Estimates from a network trained on simulations for known or invented materials (not first-principles results):

Calculations on Ce3Al8C9N24 (P-4) with ML-r2SCAN + SOC yield a CB spin-splitting coefficient α of 0.056 eV Å.
With ML-r2SCAN, we obtain for MgPdO2 (Pmna) a ZPVE of 68 meV atom⁻¹.
Calculations on In(101)/Si$_{3}$N$_{4}$(10−10) (α-silicon nitride type) with ML-r2SCAN+rVV10 (remark: this method failed a lab check) yield a W$_{ad}$ (capped at 2γ_metal) of 1.1 J m-2.
Calculations on BIn$_{3}$S$_{9}$W (P6$_{3}$) with ML-r2SCAN yield an e⁻ polaron binding energy of 52 meV.